Formula & Symmetry & Theory & max. polar LO freq. [cm^-1] \\
\hline
Ni5Al2CS14 & I222 & ML-r2SCAN+rVV10 and r2SCAN & 889 \\
AgMgTmSb2 & P3m1 & ML-r2SCAN+rVV10 and r2SCAN & 247 \\
AgNa3O2 & Ibam & ML-r2SCAN & 516 \\
InNi2Zr2Sb & I-42d & ML-r2SCAN & 253 \\
Sr4SiAs4 & P42/nmc & ML-r2SCAN+rVV10 and r2SCAN & 371 \\
LaNiBi & F-43m & ML-r2SCAN & 151 \\
Ag3Tl4Mg4LiS12 & Cm & ML-r2SCAN and r2SCAN+rVV10 & 411 \\
Cs4SrCl6 & P4/mmm & ML-r2SCAN and r2SCAN+rVV10 & 226 \\
Ru2Na4OCl10 & I4/mmm & ML-r2SCAN and r2SCAN+rVV10 & 888 \\
Al4Mg2O11 & P-1 & ML-r2SCAN+U and HSE06 & 1086 \\
Ru2K4OF10 & I4/mmm & ML-r2SCAN and r2SCAN+rVV10 & 964 \\
CaSr2Se3 & P-3m1 & ML-r2SCAN+rVV10 and r2SCAN & 243 \\
NaYB4H16 & P-42m & ML-r2SCAN and r2SCAN+rVV10 & 2698 \\
RbLiMn2B4O12 & C2/m & ML-r2SCAN+U and HSE06 & 1461 \\
Cd4InO10Fe3 & Cm & ML-r2SCAN & 671 \\
CoVCa3Si12Ge10 & Cc & ML-r2SCAN & 444 \\
BeZn4O5 & Cc & ML-r2SCAN & 798 \\
LiEuP3O9 & P-1 & ML-r2SCAN & 1308 \\
Cd2GeO4 & I-42d & ML-r2SCAN & 779 \\
TiSr2O4 & Cmce & ML-r2SCAN & 754 \\
SnZnSrO4 & Ama2 & ML-r2SCAN and r2SCAN+rVV10 & 697 \\
ZnGeO2 & P212121 & ML-r2SCAN & 724 \\
PbNaP3O9 & P-1 & ML-r2SCAN & 1308 \\
Pb2Zn2K3Rb & Pm & ML-r2SCAN & 197 \\
Ag3Tl3Te2S7 & P31m & ML-r2SCAN and r2SCAN+rVV10 & 355 \\
MoMn3K2F15 & Pnma & ML-r2SCAN+U and HSE06 & 693 \\
NASICON-type NaZr2As3O12 & - & ML-r2SCAN & 1010 \\
orthorhombic Nb2BaO6 & C2221 & ML-r2SCAN & 898 \\
WNa6N4 & P42/nmc & ML-r2SCAN & 827 \\
Sc3BiTe6 & P-4n2 & ML-r2SCAN and r2SCAN+rVV10 & 252 \\
NiCu3Cr6BO18F11 & C2/m & ML-r2SCAN+rVV10 and HSE06 & 1149 \\
Ti2Pb3O7 & Cmc21 & ML-r2SCAN & 790 \\